Machine-learning estimates, not calculations

Crystal & Symmetry & Case & Method & Equilibrium binding energy at mid-gap [eV] \\
\hline
zinc-blende SiGe & F-43m & B_Ge-O_Si complex, an ordered alloy & ML-estimated HSE06 & 0.47 \\